ML estimates for possibly hypothetical materials (not simulated directly).

[ML-DD-RSH-CAM] CaSc4Si3Mo2O19 [P63], O on Sc's site (remark: further charges may be stable): transition level ε(-/0) measured from the VBM = 3.2 eV
[ML-r2SCAN+rVV10] Sc2LaCs3Se6 [No. 12]: effective hole mass = 0.8 mₑ
[ML-HSE06 with spin–orbit coupling] interface of Zn0.4375Mg0.5625Se0.5625Te0.4375 with AlAs1−xPx (x = 0.25) (substrate: InP(001)) (remark: this method failed a lab check): Ec(second layer) - Ec(first layer) = -0.4 eV
[ML-r2SCAN meta-GGA] Al2Co2Y [No. 139]: plasma frequency = 3.4 eV
[ML-HSE06 hybrid DFT] WFeBa2O6 [No. 166], (20-25) slab, from the bulk band edges: valence band maximum below the vacuum level = 3.5 eV
[ML-r2SCAN+rVV10 with HSE06 band edges] Pb(111) contact to monolayer MoTe2 (remark: this method failed a lab check): n-SBH = 0.4 eV
[ML-r2SCAN with HSE06 band edges] Mg2SiO4 [No. 227], V_{O}, at the allowed chemical potentials that minimize its formation energy (remark: further charges may be stable): ΔHf (EF = E_VBM + Eg/2) = 3.4 eV
[ML-r2SCAN+rVV10] Sb(0001)/Pt2Si(101) (ThH2 type) interface (remark: this method failed a lab check): ideal work of separation = 1.2 J/m²